1. β-AlGaO3/β-In0.5Sc0.5GaO3 grown on β-Al0.75Ga1.25O3(−201): an ML model of a dielectric-dependent hybrid with spin–orbit coupling (remark: this method failed a lab check) conduction band step from β-AlGaO3 to β-Sc0.5In0.5GaO3 -0.74 eV
2. amorphous SiO2/HfO2 with an oxide layer of 50% Al and 50% La, at 3.6×10¹⁴ cations/cm²: ML-r2SCAN meta-GGA (remark: a learned potential made the glass; this method failed a lab check; the HfO2 is largely crystalline) shift in threshold voltage -0.351 V
3. Al0.6875In0.3125As/Si0.59375Ge0.28125Sn0.125 grown on GaAs0.25Sb0.75(001): ML-HSE06 with spin–orbit coupling (remark: this method failed a lab check) conduction band step from In0.3125Al0.6875As to Si0.59375Ge0.28125Sn0.125 -0.60 eV
4. In0.125Al0.625Ga0.25As/In0.1875Al0.3125Ga0.5As grown on MgSe(001): ML-HSE06 with spin–orbit coupling (remark: this method failed a lab check) valence band step from In0.1875Al0.3125Ga0.5As to In0.125Al0.625Ga0.25As -0.16 eV
5. Na3Be5CN11 [I-4m2], neutral nitrogen vacancy (V_N), N-rich: ML-r2SCAN meta-GGA formation energy 0.63 eV
6. LaSm2Al6Rh6 [P6/mmm]: ML-r2SCAN meta-GGA bulk resistivity at room temperature 30.6 μΩ·cm
7. W(110) in contact with N-terminated TaN(0001) (tungsten carbide structure): ML-r2SCAN+rVV10 (remark: this method failed a lab check) W_sep 5.82 J/m^2
8. ZnSb2 [I4122]: ML-r2SCAN+rVV10 predicted E_gap 0.11 eV
9. Pt31AuS32 [P-3m1]: ML-HSE06 with spin-orbit coupling where it matters, averaged at 300 K, over all directions ⟨m_h*⟩ (HSE06) 1.22 m₀
10. amorphous B73Ca27 oxynitride with 35% N: ML-r2SCAN with HSE06's shift (remark: a learned potential made the glass; this method failed a lab check) predicted E_g (Tauc) 5.13 eV
11. HfS2 (hafnium disulfide) [R-3m], zirconium substitutional on hafnium (Zr_Hf), optimal growth conditions for forming the defect: ML-r2SCAN+rVV10 with HSE06 band edges (remark: further charges may be stable) formation energy with the Fermi level at midgap 0.11 eV
12. Y5HfIr6 [Cmmm]: ML-r2SCAN meta-GGA predicted E_gap 0.00 eV
13. InSbTe3 [Pnma]: ML-r2SCAN+rVV10 elastic shear modulus 11.2 GPa
14. amorphous Co66W26B8 (at.%): ML-r2SCAN meta-GGA (remark: a learned potential made the glass) formation energy E_f 0.20 eV atom⁻¹
15. amorphous As77Al20Y3 oxide: ML-HSE06 hybrid DFT (remark: a learned potential made the glass) predicted E_g including tail states 4.61 eV
16. Ti3Ta2Cr4 [C2/m], (40-1) surface: ML-r2SCAN meta-GGA vacuum work function 3.90 eV
17. BaAs2O6 [C2221]: ML-r2SCANh electronic dielectric constant 3.05
18. La12TiSe8N5 [I4mm]: ML-HSE06 hybrid DFT predicted E_gap 0.00 eV
19. Os(0001) in contact with AlF3(01−12) (rhombohedral trifluoride type): ML-r2SCAN+rVV10 (remark: this method failed a lab check) W_sep 0.46 J/m^2
20. K4Sn4GeTe6O [R3]: ML-r2SCAN+rVV10 compression modulus 18.1 GPa
21. GaAs0.9375P0.0625/Hg0.1875Cd0.8125Se on Ge(110): ML-HSE06 with spin–orbit coupling (remark: this method failed a lab check) conduction band step from GaAs0.9375P0.0625 to Hg0.1875Cd0.8125Se -0.72 eV
22. In(101) on GeO2(110) (rutile structure): ML-r2SCAN+rVV10 (remark: this method failed a lab check) W_sep 1.02 J/m^2
23. diamond(001) with a ScNi2Ga overlayer: ML-r2SCAN with HSE06 band edges (remark: this method failed a lab check) n-type SBH 4.07 eV
24. InP0.25As0.75/AlSb grown on GaSb(110): ML-HSE06 with spin–orbit coupling (remark: this method failed a lab check) valence band step from AlSb to InAs0.75P0.25 -0.30 eV